Surrogate-model predictions

{"compound": "cubic HoTl(100)/cubic BaZrO₃(100)", "method": "ML-r2SCAN+rVV10", "remark": "this method failed a lab check: work of separation", "work of separation [J/m²]": 2.26}
{"compound": "cubic ZrO₂(110)/SnSe(111) [Cmcm]", "method": "ML-r2SCAN+rVV10", "work of separation [J/m²]": 0.75}
{"compound": "cubic Ba₃SnO(110)/trigonal Ta₂C(011̄1)", "method": "ML-r2SCAN+rVV10", "work of separation [J/m²]": 1.35}
{"compound": "hexagonal V₂AlC(101̄0)/hexagonal La(0001)", "method": "ML-r2SCAN+rVV10", "work of separation [J/m²]": 2.2}
{"compound": "Pnma PtSi(011) on P4/mmm NbIr(101)", "method": "ML-r2SCAN+rVV10", "work of separation [J/m²]": 3.4}
{"compound": "monoclinic HgCdO₂(100)/tetragonal CdZnTe₂(100) [zincblende (110)]", "method": "ML-r2SCAN+rVV10", "work of separation [J/m²]": 0.81}
{"compound": "Mg(0001) coating on cubic perovskite-structured KTaO₃(110)", "method": "ML-r2SCAN+rVV10", "remark": "this method failed a lab check: a work of adhesion's change between two substrates", "work of separation [J/m²]": 0.96}
{"compound": "cubic ZrRu(100)/TaN(101̄0) [P6̄m2]", "method": "ML-r2SCAN+rVV10", "work of separation [J/m²]": 3.93}
{"compound": "orthorhombic Cs₂S₃(010)/perovskite KMgH₃(100)", "method": "ML-r2SCAN+rVV10", "work of separation [J/m²]": 0.43}
{"compound": "Pnma BaH2(001) on Pnma BaCu2S2(101)", "method": "ML-r2SCAN+rVV10", "work of separation [J/m²]": 1.04}
{"compound": "P63mc AlN(10-10) on R-3 CrCl3(0001)", "method": "ML-r2SCAN+rVV10", "work of separation [J/m²]": 0.36}
{"compound": "P-6m2 NbN(10-10) on P6/mmm YbSi2(11-20)", "method": "ML-r2SCAN+rVV10", "work of separation [J/m²]": 1.91}
{"compound": "orthorhombic Cu₂SnTe₃(101)/monoclinic NbSb₂(101̄)", "method": "ML-r2SCAN+rVV10", "work of separation [J/m²]": 0.76}
{"compound": "α-W(110)/orthorhombic LaAsTe(101)", "method": "ML-r2SCAN+rVV10", "remark": "this method failed a lab check: work of separation", "work of separation [J/m²]": 1.92}
{"compound": "tetragonal SnO₂(100)/β-ZrMo₂O₈(201̄)", "method": "ML-r2SCAN+rVV10", "work of separation [J/m²]": 0.82}
{"compound": "orthorhombic Y₃GaO₆(110)/orthorhombic K₂PtS₂(001)", "method": "ML-r2SCAN+rVV10", "work of separation [J/m²]": 0.91}
{"compound": "bcc Nb(110)/orthorhombic SrCaSi(100)", "method": "ML-r2SCAN+rVV10", "remark": "this method failed a lab check: work of separation", "work of separation [J/m²]": 1.3}
{"compound": "MAX-phase Ti₂GaN(0001)/hcp Er(101̄1)", "method": "ML-r2SCAN+rVV10", "work of separation [J/m²]": 3.25}
{"compound": "WC-type ZrTe(112̄0)/tetragonal Na₂HgO₂(001)", "method": "ML-r2SCAN+rVV10", "remark": "this method failed a lab check: work of separation", "work of separation [J/m²]": 1.3}
{"compound": "C15 YRh₂(111)/hexagonal MoS₂(0001)", "method": "ML-r2SCAN+rVV10", "remark": "this method failed a lab check: work of separation", "work of separation [J/m²]": 1.88}
{"compound": "tetragonal TaO₂(100)/orthorhombic PdGe(011)", "method": "ML-r2SCAN+rVV10", "work of separation [J/m²]": 0.79}
{"compound": "Fm-3m HoTe(100) on Pm-3m TiRu(111)", "method": "ML-r2SCAN+rVV10", "work of separation [J/m²]": 2.46}
{"compound": "fcc Au(100)/spinel Mg₂GeO₄(111)", "method": "ML-r2SCAN+rVV10", "remark": "this method failed a lab check: work of separation", "work of separation [J/m²]": 1.44}
{"compound": "I4/mcm Mo5Si3(100) on Fm-3m SrTe(100)", "method": "ML-r2SCAN+rVV10", "remark": "this method failed a lab check: work of separation", "work of separation [J/m²]": 1.38}
{"compound": "Al(001) on ScN(001) (rock salt structure)", "method": "ML-r2SCAN+rVV10", "remark": "this method failed its lab check", "work of separation [J/m²]": 1.1}
{"compound": "L21 Co₂FeAl(110)/perovskite CaSnO₃(001)", "method": "ML-r2SCAN+rVV10", "remark": "this method failed a lab check: work of separation", "work of separation [J/m²]": 2.19}
{"compound": "tetragonal FeF₂(001)/NaCl-type LuN(100)", "method": "ML-r2SCAN+rVV10", "work of separation [J/m²]": 2.17}
{"compound": "cubic NiAl(110)/tetragonal TiH₂(101)", "method": "ML-r2SCAN+rVV10", "work of separation [J/m²]": 2.21}
{"compound": "tetragonal Zr₂Si(211)/B1 KI(110)", "method": "ML-r2SCAN+rVV10", "remark": "this method failed a lab check: work of separation", "work of separation [J/m²]": 0.57}
{"compound": "hexagonal Mo₂GaC(101̄2)/cubic VN(100)", "method": "ML-r2SCAN+rVV10", "work of separation [J/m²]": 2.45}
{"compound": "L21 Co₂FeAl(110)/cubic ScAs(100)", "method": "ML-r2SCAN+rVV10", "work of separation [J/m²]": 2.17}
{"compound": "trigonal InSiTe₃(0001)/hexagonal MoTe₂(0001)", "method": "ML-r2SCAN+rVV10", "work of separation [J/m²]": 0.31}